crystal; space group; system; method; remark; result
Heusler DyCu2In; -; -; ML-r2SCAN meta-GGA; -; elastic constant (C12) 73 GPa
monoclinic NH4AlBP2O8(OH); P21/c, #14; -; ML-r2SCAN with spin–orbit coupling; -; conduction spin splitting coefficient α 0.000 eV Å
cubic KPaO3; Fd-3m, #227; -; ML-r2SCAN meta-GGA; -; predicted least direct gap 3.5 eV
orthorhombic SrSc2GeSb3; Cmcm, #63; -; ML-r2SCAN meta-GGA; -; states at the Fermi level 0.31 per eV per atom
hexagonal Ca6GaN5; P63/mcm, #193; Pd(Ca); ML-r2SCAN with HSE06 band edges; further charges may be stable; transition level below conduction band (0/-1) 0.4 eV
AlxGa1−xAs (x = 0.375)/AlAs1−xPx (x = 0.4375) heterojunction grown on GaAs(001); -; -; ML-HSE06 with spin–orbit coupling; -; predicted first layer's gap 1.8 eV
tetragonal Al8InGa3Pb; P4/nmm, #129; -; ML-r2SCAN+rVV10; -; volume 19 Å³/atom
CaNbO3Br; P-1; -; ML-r2SCAN shifted to the HSE06 gap; -; Abbe number 27
monoclinic K2Cs3AuSe4; C2/m, #12; -; ML-r2SCAN meta-GGA; -; predicted band gap with spin-orbit coupling 1.1 eV
tetragonal Ca4AuCo3; P4/mmm, #123; -; ML-r2SCAN meta-GGA; -; mean interband ε2 from 800 to 2500 nm 30
Sr4ScInBi2Se10; P-6c2; -; ML-r2SCAN meta-GGA; -; r2SCAN gap without the coupling 1.5 eV
Sc5Co2Sb; I4/mcm; -; ML-r2SCAN meta-GGA; -; volume 20 Å³/atom